Q: What does ML-r2SCAN+rVV10 give for BaMnFrBr4 (P21/m)?
A: The electron effective mass m* is 0.57 m_e.

Q: What does ML-r2SCAN+rVV10 give for Ni(OH3)4(SCO)2 (C2/m)?
A: The electron effective mass m* is 17.6 m_e.

Q: What does ML-r2SCAN+U give for FeMn2NaO5 (I-42d)?
A: The electron effective mass m* is 1.66 m_e.

Task: estimate the ML-r2SCAN meta-GGA result for Sc6OsO12 (R-3).
Answer: electron effective mass m* 7.0 m_e

Task: estimate the ML-r2SCAN meta-GGA result for NdLiGeO4 (Pbcn).
Answer: electron effective mass m* 0.52 m_e

Q: What does ML-HSE06 with spin-orbit coupling where it matters, over all directions give for BaV2O6 (barium metavanadate) (C2/m)?
A: The electron effective mass m* is 4.4 m_e.

Task: estimate the ML-r2SCAN+rVV10 result for AgYS2 (P2/m).
Answer: electron effective mass m* 0.64 m_e

Task: estimate the ML-r2SCAN meta-GGA result for ordered AsGaSe1.5S0.5 (C2).
Answer: electron effective mass m* 0.43 m_e

Q: What does ML-r2SCAN meta-GGA give for K2ZrO3 (potassium metazirconate) (Pnma)?
A: The electron effective mass m* is 0.55 m_e.

Q: What does ML-r2SCAN meta-GGA give for WRuZn7Ti2O16 (P-421c)?
A: The electron effective mass m* is 4.7 m_e.

Task: estimate the ML-r2SCAN meta-GGA result for Cs2PtCl2F4 (I4/mmm).
Answer: electron effective mass m* 1.23 m_e

Task: estimate the ML-r2SCAN meta-GGA result for BaCa3Sn4O12 (Pm).
Answer: electron effective mass m* 0.37 m_e

Task: estimate the ML-r2SCAN meta-GGA result for TiN2O6 (C2).
Answer: electron effective mass m* 4.2 m_e

Task: estimate the ML-r2SCAN meta-GGA result for MgZrPt2Sb2 (I-42d).
Answer: electron effective mass m* 0.252 m_e

Task: estimate the ML-r2SCAN meta-GGA result for Ta2Ge2O12S (Cc).
Answer: electron effective mass m* 4.5 m_e

Q: What does ML-r2SCAN meta-GGA give for Ge6B7As6N7 (P-6)?
A: The electron effective mass m* is 0.44 m_e.

Q: What does ML-r2SCAN+U give for VSbO5 (Pna21)?
A: The electron effective mass m* is 1.90 m_e.

Task: estimate the ML-r2SCAN+rVV10 result for Tl8Rb2CsFr4Br15 (R-3).
Answer: electron effective mass m* 0.63 m_e

Q: What does ML-r2SCAN+rVV10 give for EuNa2I4 (Pbam)?
A: The electron effective mass m* is 0.51 m_e.

Task: estimate the ML-r2SCAN meta-GGA result for TaMg2Na3O6 (C2/m).
Answer: electron effective mass m* 1.92 m_e

Task: estimate the ML-r2SCAN+rVV10 result for C8H2I4S2 (C2/c).
Answer: electron effective mass m* 2.20 m_e

Task: estimate the ML-r2SCAN meta-GGA result for Sn2B2O7 (C2/m).
Answer: electron effective mass m* 0.40 m_e

Task: estimate the ML-r2SCAN+U result for As3Mo(PO4)6 (P1).
Answer: electron effective mass m* 5.4 m_e

Q: What does ML-r2SCAN+rVV10 give for Tl3Lu2CeKCsS7 (Pmmn)?
A: The electron effective mass m* is 1.00 m_e.